Machine-learning estimates, not calculations

## zinc-blende Si0.5Ge0.5, phosphorus on the germanium site paired with nickel in an interstitial position, compositionally ordered alloy
ML-hybrid DFT (HSE06) results
pairing energy (P_Ge^• + Ni_i^× + e⁻ → (P_Ge–Ni_i)^×, positive if bound): 0.13 eV

## α-GaN, boron on the gallium site paired with oxygen in an interstitial position
ML-estimated hybrid DFT (HSE06) results
pairing energy (neutral defects, positive if bound): 0.92 eV

## AlAs (F-43m), Sn migration by the interstitial mechanism, zinc-blende, charge +2
ML-DFT (r2SCAN) results
migration barrier: 1.36 eV

## romarchite (SnO), strontium on the tin site paired with cobalt in an interstitial position
ML-hybrid DFT (HSE06) results
pairing energy (EF at the VBM, positive if bound): 0.08 eV